Machine-learning estimates, not calculations

estimated DFT-HSE06 gives the carbon–iron complex (C_O–Fe_Al) in α-alumina (space group R-3c, no. 167) (remark: shallow levels aren't counted) an ε(2-/3-) − Ev of 5.89 eV.

ML-DFT-HSE06 predicts that the boron–ruthenium complex (B_Si–Ru_Si) in 4H-silicon carbide (remark: shallow levels aren't counted) has an ε(1+/0) − Ev of 1.36 eV.